ZrAlCN (P3m1) / ML-r2SCAN shifted to the HSE06 gap / direct-transition absorption onset at α = 1 × 10⁴ cm⁻¹ 2.9 eV
V6In5MoO25 (C2/c) / ML-r2SCAN shifted to the HSE06 gap / direct-transition absorption onset at α = 1 × 10⁴ cm⁻¹ 2.3 eV
Ca3BiAs (Pmmn) / ML-r2SCAN+rVV10 shifted to the HSE06 gap / direct-transition absorption onset at α = 1 × 10⁴ cm⁻¹ 1.5 eV
Cs4Na4Ag4I3Br9 (P21/c) / ML-r2SCAN+rVV10 shifted to the HSE06 gap / direct-transition absorption onset at α = 1 × 10⁴ cm⁻¹ 3.7 eV
RaHfO3 (Pm-3m) / ML-r2SCAN shifted to the HSE06 gap + spin-orbit coupling / direct-transition absorption onset at α = 1 × 10⁴ cm⁻¹ 5.1 eV
Pb3NiCl7 (P4/mbm) / ML-r2SCAN+U+rVV10 shifted to the HSE06 gap / direct-transition absorption onset at α = 1 × 10⁴ cm⁻¹ 3.3 eV
CuMg(SO3)2 (P21/c) / ML-r2SCAN shifted to the HSE06 gap / direct-transition absorption onset at α = 1 × 10⁴ cm⁻¹ 3.2 eV
KTlHfF6 (P-31c) / ML-r2SCAN shifted to the HSE06 gap / direct-transition absorption onset at α = 1 × 10⁴ cm⁻¹ 6.6 eV
C11H15N5O3 (P-1) / ML-r2SCAN+rVV10 shifted to the HSE06 gap / direct-transition absorption onset at α = 1 × 10⁴ cm⁻¹ 4.0 eV
Ag2As2O5F2 (C2/c) / ML-r2SCAN+rVV10 shifted to the HSE06 gap / direct-transition absorption onset at α = 1 × 10⁴ cm⁻¹ 2.9 eV
Sr2O3F3 (R-3) / ML-r2SCAN shifted to the HSE06 gap / direct-transition absorption onset at α = 1 × 10⁴ cm⁻¹ 2.4 eV
Ba2BiRuO6 (Fm-3m) / ML-r2SCAN shifted to the HSE06 gap / direct-transition absorption onset at α = 1 × 10⁴ cm⁻¹ 1.9 eV